Surrogate-model predictions

ordered Hf0.5Zr0.5O2 (Pc), Hf-site Mg neighboring N in an interstitial position (Mg_Hf–N_i), an ordered alloy by ML-HSE06 -> binding energy (positive if they attract) (Mg_Hf(-2) + N_i(+1) → Mg_Hf–N_i(-1)) 0.97 eV
wurtzite AlN (P63mc), La on Al's site next to Sc on Al's site by ML-predicted HSE06 -> binding energy (positive if they attract) (La_Al(+1) + Sc_Al(0) → La_Al–Sc_Al(+1)) 0.08 eV
h-BN (P63/mmc), Li on B's site next to a vacancy of N by estimated HSE06 -> binding energy (positive if they attract) (between neutral defects) 6.13 eV
ZrSiO4 (I41/amd), Zn on Si's site next to Zn on Si's site by ML-predicted HSE06 -> binding energy (positive if they attract) (Zn_Si(-2) + Zn_Si(-2) → Zn_Si–Zn_Si(-4)) -1.28 eV
monoclinic Ga2O3, Ga-site Na neighboring Ga-site Sr (NaGa–SrGa) by ML-predicted HSE06 -> binding energy (positive if they attract) (Na_Ga(0) + Sr_Ga(-1) → Na_Ga–Sr_Ga(-1)) 0.86 eV
monoclinic ZrO2 (P21/c), Zr-site Sr neighboring an O self-interstitial (Sr_Zr–O_i) by ML-estimated HSE06 -> binding energy (positive if they attract) (Sr_Zr(-2) + O_i(-2) → Sr_Zr–O_i(-4)) -0.13 eV
GaN, Ga-site Y neighboring K in an interstitial position (Y_Ga–K_i) by ML-HSE06 -> binding energy (positive if they attract) (Y_Ga(0) + K_i(+1) → Y_Ga–K_i(+1)) 0.11 eV
θ-Al2O3 (C2/m), C on O's site next to F on O's site by surrogate HSE06 -> binding energy (positive if they attract) (between neutral defects) 3.53 eV
alpha-quartz SiO2 (P3221), Al on Si's site next to interstitial H by estimated HSE06 -> binding energy (positive if they attract) (between neutral defects) 5.93 eV
molybdenite (MoS2) (P63/mmc), Mo-site Re neighboring F in an interstitial position (Re_Mo–F_i) by ML-HSE06 -> binding energy (positive if they attract) (Fermi level at mid-gap) 0.35 eV
bixbyite In2O3 (Ia-3), O-site Te neighboring H in an interstitial position (Te_O–H_i) by ML-HSE06 -> binding energy (positive if they attract) (between neutral defects) 0.24 eV
polar orthorhombic HfO2 (Pca21), Hf-site Si neighboring Cu in an interstitial position (Si_Hf–Cu_i) by ML-HSE06 -> binding energy (positive if they attract) (Si_Hf(0) + Cu_i(-1) → Si_Hf–Cu_i(-1)) 1.88 eV
GaAs, Ga-site C neighboring As-site S (CGa–SAs) by surrogate HSE06 -> binding energy (positive if they attract) (C_Ga(+1) + S_As(+1) → C_Ga–S_As(+2)) -0.36 eV
Si, Cu in an interstitial position neighboring Fe in an interstitial position (Cu_i–Fe_i) by ML-HSE06 -> binding energy (positive if they attract) (Fermi level at the conduction band's bottom) 0.42 eV
GaP, Ga self-interstitial neighboring O in an interstitial position (Ga_i–O_i) by ML-predicted HSE06 -> binding energy (positive if they attract) (Ga_i(+1) + O_i(0) → Ga_i–O_i(+1)) 0.48 eV
GaSb, Ga-site Zr neighboring Li in an interstitial position (Zr_Ga–Li_i) by ML-HSE06 -> binding energy (positive if they attract) (Fermi level at mid-gap) -0.18 eV